Crystal & Functional & Areal energy density of the interface [J/m2] \\
\hline
Ta on β-Ga2O3(001) & ML-r2SCAN meta-GGA & -1.33 \\
Pt$_{2}$Ge/InGaP$_{2}$(110) metal-semiconductor junction & ML-r2SCAN meta-GGA & 0.24 \\
ScNi2Ga on Si(001), with segregated Te & ML-r2SCAN meta-GGA & 0.22 \\
NbNi3 on AlGaN2(000-1) & ML-r2SCAN meta-GGA & 2.04 \\
TaPt$_{2}$/SiGe(001) metal-semiconductor junction & ML-r2SCAN meta-GGA & 0.41 \\
WN on Ga2AsSb(001) & ML-r2SCAN meta-GGA & -1.02 \\
ScPd on InAs(001) & ML-r2SCAN meta-GGA & -0.07 \\
MoIr/indium phosphide (001) metal-semiconductor junction & ML-r2SCAN meta-GGA & 0.80 \\
Ca$_{2}$In/cadmium telluride (001) metal-semiconductor junction & ML-r2SCAN meta-GGA & -1.87 \\
Ni3B on Si(110) & ML-r2SCAN meta-GGA & -0.09 \\
tantalum monoboride/indium phosphide (001) metal-semiconductor junction & ML-r2SCAN meta-GGA & 1.49 \\
dinickel boride/AlGaAs$_{2}$(110) metal-semiconductor junction & ML-r2SCAN meta-GGA & 1.23 \\
tantalum hemicarbide/aluminum nitride (0001) metal-semiconductor junction & ML-r2SCAN meta-GGA & 1.86 \\
YZn$_{12}$/silicon(001) metal-semiconductor junction & ML-r2SCAN meta-GGA & 1.00 \\
PtGa$_{2}$/β-Ga$_{2}$O$_{3}$($\bar{2}$01) metal-semiconductor junction & ML-r2SCAN meta-GGA & 1.20 \\
scandium/InAlAs$_{2}$(110) metal-semiconductor junction & ML-r2SCAN meta-GGA & -2.55 \\
Er$_{5}$Ga$_{3}$/AlGaAs$_{2}$(110) metal-semiconductor junction & ML-r2SCAN meta-GGA & -0.99 \\
Sc$_{3}$RuC$_{4}$/zinc sulfide (001) metal-semiconductor junction & ML-r2SCAN meta-GGA & -0.90 \\
VIr/gallium nitride (10$\bar{1}$0) metal-semiconductor junction & ML-r2SCAN meta-GGA & 1.81 \\
gallium/c-BN(001) metal-semiconductor junction & ML-r2SCAN meta-GGA & 4.28 \\
In on 6H-SiC(0001) & ML-r2SCAN meta-GGA & 1.58 \\
hafnium trialuminide/SiGe(001) metal-semiconductor junction & ML-r2SCAN meta-GGA & 1.07 \\
titanium diantimonide/zinc sulfide (001) metal-semiconductor junction & ML-r2SCAN meta-GGA & 0.64 \\
Zr2Co on 6H-SiC(0001) & ML-r2SCAN meta-GGA & 0.88 \\
Er5Si3 on ZnO(10-10) & ML-r2SCAN meta-GGA & -4.20 \\
diyttrium carbide/germanium(001) metal-semiconductor junction & ML-r2SCAN meta-GGA & -1.14 \\
TaSn$_{2}$/InGaP$_{2}$(001) metal-semiconductor junction & ML-r2SCAN meta-GGA & 0.71 \\
Ti$_{2}$Ga/silicon(111) metal-semiconductor junction, with segregated Se & ML-r2SCAN meta-GGA & 0.12 \\
Ta$_{2}$Co/beryllium telluride (110) metal-semiconductor junction & ML-r2SCAN meta-GGA & 1.20 \\
tantalum nitride/β-Ga$_{2}$O$_{3}$(100) metal-semiconductor junction & ML-r2SCAN meta-GGA & -2.53 \\
ScNi$_{2}$Ga/beryllium telluride (001) metal-semiconductor junction & ML-r2SCAN meta-GGA & 0.01 \\
Hf$_{5}$Sn$_{3}$/β-Ga$_{2}$O$_{3}$(010) metal-semiconductor junction & ML-r2SCAN meta-GGA & -1.64 \\